These calculated values have been blurred a little, so none is exact.

For the E_b (neutral pair from neutral constituents, energy cost of separating the pair) for the Sn–C complex (Sn_In–C_As) in CuAu-type InGaAs2 (ordered mixed crystal), the approximate DFT-HSE06 value is 0.43 eV.
Within approximate PBE0, the E_b (O_N^{+1} + N_i^{+1} ⇌ (O_N-N_i)^{+2}, energy cost of separating the pair) for O on N's site next to interstitial N in wurtzite AlN (P63mc) (remark: O_N–N_i(+2) is lower with its parts further apart; the host may rearrange around O_N–N_i(+2)) comes to -1.0 eV.
With approximate DFT-HSE06, the energy at the Si site in the second atomic layer of Si0.75Ge0.25 relative to the main interface site for an interfacial Mg_Ge or Mg_Si defect in the Si0.75Ge0.25/Si(110) heterostructure (1.19×10¹⁴ cm⁻²) (remark: another sort of site lies lower; the alloy is an ordered stand-in) is -0.02 eV.
System: phosphorus substituted for silicon at site 5 (next to 1 Ti and 4 Si) in atomic layer 1 of wide sample 6 of an amorphous Ti0.50Si0.50 contact on silicon; functional: approximate r2SCAN (VASP, unrelaxed, k points: 3); energy change on segregation from the bulk: about -0.15 eV.
Approximate DFT-HSE06 puts the trap depth E_c − E_t (0/−1) for the Zr–Zn complex (Zr_Al–Zn_Al) in aluminum nitride (AlN) at 0.84 eV.
Using approximate DFT-HSE06, we find that the E_b (P_Si^{+1} + P_Si^{+1} ⇌ (P_Si-P_Si)^{+2}, energy cost of separating the pair) for the P–P complex (P_Si–P_Si) in alpha-quartz silicon dioxide is -1.37 eV.
The E_rel (lowest found at r = 3.74 Å, q = +1, zero at the nearest pair) obtained with approximate DFT-r2SCAN for Al on Ga's site next to S on N's site in wurtzite GaN (P63mc) is -0.10 eV.
The approximate dielectric-dependent hybrid + spin-orbit coupling data give the conduction band offset ΔE_c (positive if lower in β-Al1.5Ga0.5O3) for β-Al1.5Ga0.5O3/β-Al1.25Ga0.75O3 on β-Al1.25Ga0.75O3(001) as -0.3 eV.
Applied to a-La0.9Tm0.1O1.5 on an AlGaAs2 substrate (remark: a learned potential made the glass; this method failed its lab check; 4f levels left out), approximate r2SCAN with hybrid band edges gives the conduction band offset ΔE_c (positive if lower in AlGaAs2) as 1.00 eV.
The predicted migration energy barrier along the [0 0 1] direction for Mg migration by the interstitial mechanism in Si3N4 (P63/m, β-phase, charge +2), using approximate DFT-r2SCAN, is about 0.2 eV.
In the case of Cd substituting for Al or Ga at the AlN/GaN(0001) interface (2.85×10¹⁴ cm⁻²), the energy to transfer the dopant from the GaN interior to the interface from approximate DFT-HSE06 is -0.08 eV.
Property: ΔE_seg (bulk Si → interface); system: Bi in place of Ge or Si at the interface of Si0.5Ge0.5 on Si(110) (1.19×10¹⁴ per cm²) (remark: the alloy is an ordered stand-in); approximate DFT-r2SCAN value: about -0.09 eV.
When Sc substituting for Ga or In at the In0.5Ga0.5As/InP(001) interface (1.43×10¹⁴ cm⁻²) is treated with approximate DFT-r2SCAN, the change in the band offsets of In0.5Ga0.5As relative to InP is 0.00 eV.
The entry for the Si–Ag complex (Si_Zn–Ag_Zn) in zinc(II) oxide (ZnO) records the approximate DFT-r2SCAN E_rel (lowest found at r = 4.56 Å, q = +1, zero at the nearest pair) as 0.3 eV.
Note on cubic TiIr3(100) on tetragonal BaWO4(001) (remark: this method failed a lab check: a barrier's change between two metals on one substrate): n-type barrier height with approximate r2SCAN+rVV10 with HSE06 band edges is about 1.88 eV.
We consider Cu migration by the interstitial mechanism in TiO2 (P42/mnm, rutile, charge +2, unpaired electrons: 1), for which the approximate DFT-r2SCAN migration energy barrier along the [0 0 1] direction is about 0.39 eV.
For the conduction band offset ΔE_c (positive if lower in BiTeI) of In2Se3-up/BiTeI bilayer, approximate r2SCAN+rVV10 with HSE06 band edges yields about -0.20 eV.
If you need the valence band offset ΔE_v (positive if lower in Hg0.3125Mg0.6875S) for the interface of GaSb0.375As0.625 with Mg0.6875Hg0.3125S, pseudomorphic on GaAs0.625Sb0.375(110), approximate HSE06 + spin-orbit coupling gives 1.8 eV.
